Machine-learning estimates, not calculations

## ZnS(110) [F-43m]/CsAu(110) [Pm-3m] interface
ML-r2SCAN+rVV10 results
work of separation: 0.45 J m-2

## Im-3m K(110) on Cmcm TiSi2(010)
ML-r2SCAN+rVV10 results
work of separation: 1.11 J m-2

## R-3m NaHF2(11-20) on R-3c RhF3(01-12)
ML-r2SCAN+rVV10 results
work of separation: 1.52 J m-2

## BiF3(100) [Pnma]/Y2GeO5(10-1) [C2/c] interface
ML-r2SCAN+rVV10 results
work of separation: 1.46 J m-2

## Fd-3m LaRh2(110) on P21/c LaTaO4(001)
ML-r2SCAN+rVV10 results
remark: this method failed a lab check: work of separation
work of separation: 1.6 J m-2

## AgGaSe2(101) [I-42d]/KAs(010) [P212121] interface
ML-r2SCAN+rVV10 results
work of separation: 0.34 J m-2

## SrTl(111) [Pm-3m]/Fe3Al2Si4(010) [Cmcm] interface
ML-r2SCAN+rVV10 results
work of separation: 1.93 J m-2

## CaSnO3(01-12) [R-3]/ZnSe(110) [F-43m] interface
ML-r2SCAN+rVV10 results
work of separation: 0.93 J m-2

## P4/mmm TaRu(101) on Pm-3m TbZn(110)
ML-r2SCAN+rVV10 results
work of separation: 3.32 J m-2

## CuPd(110)/MoC(10−11)
ML-r2SCAN+rVV10 results
remark: this method has passed no lab check, and failed one on pairs that react
work of separation: 3.49 J m-2

## Mg(0001) [P63/mmc]/ZrRu(111) [Pm-3m] interface
ML-r2SCAN+rVV10 results
work of separation: 3.14 J m-2

## Cu(100) [Fm-3m]/NiB(010) [Cmcm] interface
ML-r2SCAN+rVV10 results
work of separation: 3.05 J m-2

## CuAu3(100) [Pm-3m]/SiSe2(010) [Ibam] interface
ML-r2SCAN+rVV10 results
remark: this method failed a lab check: work of separation
work of separation: 0.61 J m-2

## RbBr(100) [Fm-3m]/ZnGeAs2(100) [I-42d] interface
ML-r2SCAN+rVV10 results
work of separation: 0.16 J m-2

## ZrRh3(110) [Pm-3m]/Mg2GeO4(110) [Fd-3m] interface
ML-r2SCAN+rVV10 results
remark: this method failed a lab check: work of separation
work of separation: 2.68 J m-2

## Pd(111)/Sn-terminated Zr2SnC(0001)
ML-r2SCAN+rVV10 results
remark: this method has passed no lab check, and failed one on pairs that react
work of separation: 3.81 J m-2

## P42/mnm ZnSb2O6(100) on Fm-3m SnTe(100)
ML-r2SCAN+rVV10 results
work of separation: 0.86 J m-2

## ScSi(010) [Cmcm]/Ta3N5(001) [Cmcm] interface
ML-r2SCAN+rVV10 results
remark: this method failed a lab check: work of separation
work of separation: 2.5 J m-2

## Ru(0001)/Mo-terminated MoB2(0001)
ML-r2SCAN+rVV10 results
remark: this method has passed no lab check, and failed one on pairs that react
work of separation: 5.48 J m-2

## YbIn(100) [Pm-3m]/CrB4(101) [Pnnm] interface
ML-r2SCAN+rVV10 results
work of separation: 2.93 J m-2

## SrCO3(101) [Pnma]/BeS(110) [F-43m] interface
ML-r2SCAN+rVV10 results
work of separation: 0.65 J m-2

## Cd(0001)/MoSi2(101)
ML-r2SCAN+rVV10 results
remark: this method has passed no lab check, and failed one on pairs that react
work of separation: 1.5 J m-2

## C2/c LuNbO4(010) on Pna21 CdP2(010)
ML-r2SCAN+rVV10 results
work of separation: 0.47 J m-2

## LaOF(001) [P4/nmm]/K2Te(111) [Fm-3m] interface
ML-r2SCAN+rVV10 results
work of separation: 0.37 J m-2

## Tl2PtCl6(100) [Fm-3m]/BaTe2(112) [I4/mcm] interface
ML-r2SCAN+rVV10 results
work of separation: 0.43 J m-2

## Ni3C(01-12) [R-3c]/SrCaGe(100) [Pnma] interface
ML-r2SCAN+rVV10 results
remark: this method failed a lab check: work of separation
work of separation: 2.26 J m-2

## HfO2(10-1) [P21/c]/SrCN2(11-20) [R-3m] interface
ML-r2SCAN+rVV10 results
work of separation: 1.51 J m-2

## Pa-3 RuS2(100) on R-3m NaErS2(10-14)
ML-r2SCAN+rVV10 results
work of separation: 0.91 J m-2

## HoRh(100) [Pm-3m]/CuInS2(110) [I-42d] interface
ML-r2SCAN+rVV10 results
remark: this method failed a lab check: work of separation
work of separation: 2.55 J m-2

## I4/mmm Y2BiO2(001) on I4/m Hf5Te4(110)
ML-r2SCAN+rVV10 results
work of separation: 1.49 J m-2

## Nb3S4(10-10) [P63/m]/Ni3Se2(11-20) [R32] interface
ML-r2SCAN+rVV10 results
work of separation: 2.1 J m-2

## ThN(100) [Fm-3m]/Na2Te(110) [Fm-3m] interface
ML-r2SCAN+rVV10 results
remark: this method failed a lab check: work of separation
work of separation: 0.6 J m-2